Estimated by a model fitted to DFT

We ran ML-r2SCAN+rVV10 on Ga(010) bonded to ZnO(11−20) (remark: this method failed a lab check: a work of adhesion's change between two substrates) and found that its work of separation is 1.38 J/m².
We ran ML-r2SCAN+rVV10 on orthorhombic BaPd(111) on top of 2H-AgAlO2(11-20) (remark: this method failed a lab check: work of separation) and found that its work of separation is 1.4 J/m².
We ran ML-r2SCAN+rVV10 on I-42m V3S(110) on F-43m GaAs(110) (remark: this method failed a lab check: work of separation) and found that its work of separation is 1.66 J/m².
When La(001) bonded to baddeleyite-type HfO2(001) is calculated with ML-r2SCAN+rVV10 (remark: this method failed a lab check: a work of adhesion's change between two substrates), the work of separation is 2.16 J/m².
We ran ML-r2SCAN+rVV10 on orthorhombic CaAg(111) on top of cubic SrMg(110) and found that its work of separation is 1.1 J/m².
When cubic C(111) on top of rhombohedral TlSbTe2(0001) is calculated with ML-r2SCAN+rVV10, the work of separation is 1.06 J/m².
We ran ML-r2SCAN+rVV10 on tetragonal SrWO4(001) on top of cubic GaP(100) and found that its work of separation is 0.82 J/m².
When F-43m AlSb(110) on Fm-3m KI(110) is calculated with ML-r2SCAN+rVV10, the work of separation is 0.23 J/m².
We ran ML-r2SCAN+rVV10 on tetragonal Mo3B2(100) on top of tetragonal FePt(101) and found that its work of separation is 4.18 J/m².
When CrB-type NiB(111) on top of cubic ScAs(100) is calculated with ML-r2SCAN+rVV10, the work of separation is 1.46 J/m².
When hcp Lu(0001) on top of cubic Mo3Ge(111) is calculated with ML-r2SCAN+rVV10, the work of separation is 3.97 J/m².
When fcc Ag(100) on top of hexagonal SrAg5(0001) is calculated with ML-r2SCAN+rVV10, the work of separation is 2.13 J/m².
We ran ML-r2SCAN+rVV10 on Sb(0001) on Nb2O5(111) (B-type pentoxide structure) (remark: this method failed a lab check: a work of adhesion's change between two substrates) and found that its work of separation is 0.31 J/m².
We ran ML-r2SCAN+rVV10 on cubic NbO(110) on top of fcc Pd(111) and found that its work of separation is 2.9 J/m².
We ran ML-r2SCAN+rVV10 on β-WP2(010) on top of orthorhombic TiSi(110) and found that its work of separation is 2.31 J/m².
We ran ML-r2SCAN+rVV10 on Mg(0001) bonded to Sn-terminated Zr2SnC(0001) (remark: this method has passed no lab check, and failed one on pairs that react) and found that its work of separation is 1.77 J/m².
We ran ML-r2SCAN+rVV10 on Cmcm TiSi2(010) on Fm-3m La(100) and found that its work of separation is 2.79 J/m².
We ran ML-r2SCAN+rVV10 on P6/mmm ThIr5(0001) on Im-3m Na(111) and found that its work of separation is 2.34 J/m².
We ran ML-r2SCAN+rVV10 on hexagonal BaAg5(0001) on top of trigonal Pd3P2S8(0001) (remark: this method failed a lab check: work of separation) and found that its work of separation is 0.64 J/m².
We ran ML-r2SCAN+rVV10 on fcc Cu(111) on top of orthorhombic CsO(010) (remark: this method failed a lab check: work of separation) and found that its work of separation is 0.64 J/m².
We ran ML-r2SCAN+rVV10 on P-3m1 Ni2In3(01-11) on R-3m CuRhO2(01-12) (remark: this method failed a lab check: work of separation) and found that its work of separation is 1.84 J/m².
When cubic Mo3Si(110) on top of L21 Co2FeAl(110) is calculated with ML-r2SCAN+rVV10, the work of separation is 4.54 J/m².
We ran ML-r2SCAN+rVV10 on Ba(110) bonded to K-terminated KMgF3(001) (remark: this method failed a lab check: a work of adhesion's change between two substrates) and found that its work of separation is 0.25 J/m².
When hexagonal Pm(0001) on top of rhombohedral Bi2Te3(0001) is calculated with ML-r2SCAN+rVV10 (remark: this method failed a lab check: work of separation), the work of separation is 1.89 J/m².